Estimates, from a fitted model

Columns: ML-estimated band gap [eV]; ML-estimated thermal conductivity [W/(m K)]
K6Ta2.8Nb1.2S22: 1.93 1.0
LiScP2H2O8: 6.83 2.6
Cd2Ag2O3: 1.90 3.5
La3WS6I3: 1.91 0.72
SrTi(SiO3)3 (P-6c2): 4.36 2.9
Nd4TiSe4O4: 0.41 1.5
K2NaYF6 (P2_1/c, No. 14): 9.97 1.8
AgGa2AsS2: 1.75 1.3
Hg0.4Ni0.6O: 2.10 5.8
Ga7As4P3: 1.94 18
K0.8Tl0.2LaS2: 3.12 1.4
Rb2SnBr3I3: 1.62 0.44
Sb2FeS4Br: 1.17 1.2
Pt0.94Pd0.06Se2: 0.91 4.6
Ag8Sn0.92Ge0.08Se6: 0.82 0.26
SrY2(P2S7)2 (C2/c, No. 15): 2.84 1.3